Crystal & Space group & Functional & Remark & Result \\
\hline
DyTaO4 on GaN & - & ML-r²SCAN with hybrid band edges & a learned potential made the glass; this method failed a lab check; 4f levels left out & electron barrier height 1.61 eV \\
trigonal LiSrInF6 & P312, #149 & ML-r2SCAN & - & CBM effective mass 0.68 m_0 \\